Approximate values from a learned model for real and hypothetical materials (not simulated directly):

## Ra2Si6Mo3Pt2 (space group Fd-3m)
ML-r²SCAN results
E_form: -0.42 eV atom⁻¹